Within ML-HSE06, S on F's site in Na2AgF6 (space group P21/c) (remark: further charges may be stable) is found to have a (-/0) acceptor level above the valence band of 2.73 eV. V_N in CsSc3Zr2N6 (space group P63/mmc, No. 194) was studied in ML-DD-RSH-CAM (remark: further charges may be stable), where its (-/0) acceptor level above the valence band equals 2.14 eV.